| compound | functional | remark | electron barrier [eV] |
|---|---|---|---|
| amorphous Hf$_{0.8}$Al$_{0.2}$O$_{1.9}$ on GaAs | ML-r²SCAN with hybrid band edges | a learned potential made the glass; this method failed a lab check | 2.18 |
| amorphous Al$_{0.7}$Zr$_{0.3}$ON$_{0.43}$ on GaN | ML-r²SCAN with hybrid band edges | a learned potential made the glass; this method failed a lab check | 1.49 |
| amorphous Ba$_{2}$Au$_{2}$O$_{5}$ on 1L-MoS$_{2}$ | ML-r²SCAN with hybrid band edges | a learned potential made the glass; this method failed a lab check | 2.31 |
| amorphous Tm$_{2}$Si$_{2}$O$_{7}$ on GaN | ML-r²SCAN with hybrid band edges | a learned potential made the glass; this method failed a lab check; 4f levels left out | 2.82 |
| amorphous Al$_{0.9}$B$_{0.1}$O$_{1.5}$ on 4H-SiC | ML-r²SCAN with hybrid band edges | a learned potential made the glass; this method failed a lab check | 1.11 |
| amorphous Al$_{0.7}$Ca$_{0.3}$O$_{1.35}$ on InP | ML-r²SCAN with hybrid band edges | a learned potential made the glass; this method failed a lab check | 2.81 |
| amorphous B1O1.09P0.27 on 4H-SiC | ML-r²SCAN with hybrid band edges | a learned potential made the glass; this method failed a lab check | 3.22 |
| amorphous Tm$_{2}$O$_{3}$ on InGaAs$_{2}$ | ML-r²SCAN with hybrid band edges | a learned potential made the glass; this method failed a lab check; 4f levels left out | 2.58 |
| amorphous Dy$_{0.7}$Y$_{0.3}$O$_{1.5}$ on 4H-SiC | ML-r²SCAN with hybrid band edges | a learned potential made the glass; this method failed a lab check; 4f levels left out | -0.22 |
| amorphous Ge$_{0.7}$Nb$_{0.3}$O$_{1.45}$ on GaN | ML-r²SCAN with hybrid band edges | a learned potential made the glass; this method failed a lab check | 1.12 |
| amorphous Y$_{0.6}$Nd$_{0.4}$O$_{1.5}$ on Si | ML-r²SCAN with hybrid band edges | a learned potential made the glass; this method failed a lab check; 4f levels left out | 1.65 |
| amorphous Zr$_{0.6}$Mg$_{0.4}$S$_{1.6}$ on 1L-MoS$_{2}$ | ML-r²SCAN with hybrid band edges | a learned potential made the glass; this method failed a lab check | 1.26 |